Crystal  Space group  Functional  ΔEf [eV per atom]
orthorhombic La3Cu4P4  Immm  ML-r2SCAN  -1.01